Machine-learning estimates for possibly hypothetical materials:

BaCu₂SnSe₄ in P3₁21 was studied in ML-r2SCAN+rVV10 shifted to the HSE06 gap, where its photovoltaic efficiency limit of a 0.5 μm film from direct optical transitions equals 32.6 %.
amorphous Zr₀.₅Ni₀.₂₃Hf₀.₂₁Ir₀.₀₆ alloy was studied in ML-DFT (r2SCAN) (remark: a learned potential made the glass), where its mean coordination number equals 12.3.